Output of a DFT surrogate for possibly hypothetical materials

Compound & Symmetry & System & Theory & Ionization energy [eV] \\
\hline
MnV$_{3}$O$_{6}$ & P2$_{1}$2$_{1}$2$_{1}$, No. 19 & (120)-oriented surface, from the bulk band edges & ML-DFT (r2SCAN) & 4.5 \\
CaSn$_{5}$O$_{11}$ & Cmcm, No. 63 & (011)-oriented surface, from the bulk band edges & ML-hybrid DFT (HSE06) & 8.3 \\
FrH & Fm$\bar{3}$m, No. 225 & (100)-oriented surface, from the bulk band edges & ML-hybrid DFT (HSE06) & 3.6 \\
Y$_{2}$TiO$_{5}$ & Pnma, No. 62 & (100)-oriented surface, from the bulk band edges & ML-hybrid DFT (HSE06) & 7.0 \\
InCl$_{3}$ & Pnma, No. 62 & (100)-oriented surface, from the bulk band edges & ML-hybrid DFT (HSE06) & 9.2 \\
YAgSe$_{2}$ & P2$_{1}$2$_{1}$2$_{1}$, No. 19 & (010)-oriented surface, from the bulk band edges & ML-hybrid DFT (HSE06) & 6.2 \\
TlOH & P2$_{1}$/c, No. 14 & (11$\bar{2}$)-oriented surface, from the bulk band edges & ML-DFT (r2SCAN) & 4.9 \\
Y$_{2}$Se$_{3}$ & Fddd, No. 70 & (001)-oriented surface, from the bulk band edges & ML-hybrid DFT (HSE06) & 5.6 \\
Mg$_{3}$Sc$_{2}$Te$_{6}$ & Cm, No. 8 & (111)-oriented surface, from the bulk band edges & ML-r²SCAN+rVV10 & 5.2 \\
NaHSO4 & P21/c & (011) surface, from the bulk band edges & ML-r²SCAN+rVV10 & 7.8 \\
MoSnGeO$_{6}$ & P4$_{2}$nm, No. 102 & (100)-oriented surface, from the bulk band edges & ML-hybrid DFT (HSE06) & 7.1 \\
MgTaNbO$_{6}$ & P4$_{2}$/mnm, No. 136 & (310)-oriented surface, from the bulk band edges & ML-DFT (r2SCAN) & 7.7 \\